{"formula": "a-HfO2–NbY interface", "xc": "ML-r²SCAN", "remark": "a learned potential made the glass; this method failed a lab check", "effective workfunction Φ_eff [eV]": 3.30}
{"formula": "SrCaSn", "sg": "Pnma", "xc": "ML-r²SCAN", "remark": "without LO-TO splitting", "top zone-centre optical mode [1/cm]": 187}
{"formula": "AlIn on amorphous HfO2", "xc": "ML-r²SCAN", "remark": "a learned potential made the glass; this method failed a lab check", "effective workfunction Φ_eff [eV]": 3.60}
{"formula": "DyLu3Hg4", "sg": "P-1", "xc": "ML-r²SCAN", "remark": "4f levels left out", "predicted VBM–CBM gap [eV]": 0.00}
{"formula": "orthorhombic BaMgF4(010)/wurtzite-derived Mg2PN3(100) heterostructure", "xc": "ML-r2SCAN+rVV10 with HSE06 band edges", "valence band offset Ev(BaMgF4) − Ev(Mg2PN3) [eV]": -5.56}
{"formula": "Ta8TeBi", "sg": "I4mm", "xc": "ML-r2SCAN+rVV10", "bulk modulus K [GPa]": 92}
{"formula": "CaAl2CO2", "sg": "P-3m1", "case": "temperature: 300", "xc": "ML-r²SCAN", "mean κ_lat at 300 K with no phonon–isotope scattering (r2SCAN phonon BTE) [W m-1 K-1]": 24.5}
{"formula": "Hf-Mg-Ga-In-O glass (cation ratio Hf:Mg:Ga:In = 66:14:10:10)", "xc": "ML-r2SCAN+rVV10", "remark": "a learned potential made the glass", "mass density [g/cm³]": 8.24}
{"formula": "SrZrO3/NaSbO3 on LaAl0.25Sc0.75O3(001)", "xc": "an ML model of a dielectric-dependent hybrid + SOC", "remark": "this method failed a lab check", "valence band offset Ev(SrZrO3) − Ev(NaSbO3) [eV]": 0.15}
{"formula": "Sr29Sm2O32", "sg": "I4/mmm", "xc": "ML-r²SCAN", "εs": 19.1}
{"formula": "Ti2V3Co4CuGe5", "sg": "C2", "xc": "ML-r²SCAN", "mean κ_lat at 300 K with no phonon–isotope scattering (r2SCAN phonon BTE) [W m-1 K-1]": 18.9}
{"formula": "C8H8Br2O4S", "sg": "C2/c", "xc": "ML-r2SCAN+rVV10", "hole mass [m_0]": 5.7}
{"formula": "amorphous Al74Sb19Ta7 oxide", "xc": "an ML model of a learned potential", "mass density [g/cm³]": 3.88}
{"formula": "cubic AlAs(110)/cubic ZnS(110) heterostructure", "xc": "ML-r2SCAN+rVV10 with HSE06 band edges", "valence band offset Ev(AlAs) − Ev(ZnS) [eV]": 1.21}
{"formula": "(20-1) Lu3ThZrCN4 surface", "sg": "C2/m", "xc": "ML-r²SCAN", "work function Φ [eV]": 2.13}
{"formula": "La-Te-O glass (cation ratio La:Te = 73:27)", "xc": "ML-r²SCAN", "remark": "a learned potential made the glass", "static relative permittivity": 21.2}